Estimates, from a fitted model

Columns: ML-estimated band gap [electron volts]; ML-estimated shear modulus [gigapascals]; ML-estimated enthalpy of formation [eV/atom]; ML-estimated thermal conductivity [W/(cm K)]
CrFeBi1.9Nd0.1O6 | 2.0, 55, -1.72, 0.0211
CuCeRb5I2Cl8 | 2.8, 7.6, -2.02, 0.0054
BiCa4SbO8 | 3.2, 57, -2.58, 0.0163
SnSrN2 | 1.8, 79, -0.57, 0.075
K2EuBSe4 | 1.6, 10.9, -1.27, 0.0116
Rb1.9Cs0.1Hg3Ge2Se8 (Aea2, #41) | 2.0, 10.4, -0.58, 0.00380
TiSe1.97S0.03 | 0.08, 23.0, -1.22, 0.0361
Rb0.25Cs0.75InTe2 (I4/mcm, #140) | 1.9, 8.9, -0.83, 0.0057